These calculated values have been blurred a little, so none is exact

Crystal  Space group  Case  Theory  Remark  Result
wurtzite AlN  P63mc  boron at an aluminum site next to a Si_Al substitution  approximate HSE06  -  0/-1 ionization level above the VBM 5.12 eV
silicon  -  nearest-neighbour configuration of one Si atom in an interstitial position and one Au atom in place of a host Si atom  approximate HSE06  Au_Si–Si_i(0) has rearranged away from the named sites  neutral binding energy 2.83 eV
wurtzite GaN  -  first-neighbour pair formed by Si substituting for Ga and H at an interstitial site  approximate HSE06  -  location of ε(+2/0) above the valence band edge 2.59 eV
4H-SiC  -  Be_Si-Ga_Si pair  approximate HSE06  -  pair binding energy (Be_Si(0) + Ga_Si(-1) → Be_Si–Ga_Si(-1)) 0.15 eV
ZnTe  F-43m  mobile interstitial N carrying total charge 0, zinc-blende, unpaired electrons: 1  approximate r2SCAN  The search reached its limit of time before it had tried every likely hop, so a lower path is likelier than usual  long-range migration barrier (in all three dimensions) 0.82 eV
HfZrO4  Pc  +3 state of B on interstitial sites, ordered ferroelectric  approximate HSE06  -  energy barrier for diffusion (excluding formation) (along [1 0 0]) 0.72 eV
Si2N2O  Cmc21  single Si vacancy immediately neighbouring the O vacancy  approximate HSE06  the host may rearrange around v_O–v_Si(+2); a lower state of v_O–v_Si(+2) may be missing; a lower state of v_Si(+1) may be missing; v_Si can rearrange into a lower defect  binding energy (Fermi level at the valence band's top) 3.08 eV
HfO2  Pca21  Ta atom occupying a Hf site next to an Y_Hf substitution  approximate HSE06  -  ε(+1/0) − E_V 0.31 eV
Al2O3  -  Ar_int with charge 0, θ-phase  approximate HSE06  -  kinetic barrier to long-range diffusion (along [0 1 0]) 0.35 eV
monoclinic ZrO2  P21/c  complex of N in place of one O atom and substitutional Y on the Zr sublattice  approximate HSE06  N_O–Y_Zr(+6) has rearranged away from the named sites; the host may rearrange around N_O–Y_Zr(+6); N_O–Y_Zr(+6) may not be converged  energy of the +6/+4 transition above the valence band top 0.87 eV
alpha-quartz SiO2  P3221  one B atom in place of a host Si atom in the first coordination shell of an extra F atom between lattice sites  approximate HSE06  B_Si–F_i(0) can rearrange into a lower defect; B_Si–F_i can rearrange into a lower defect  ε(0/-1) above the valence band maximum 3.96 eV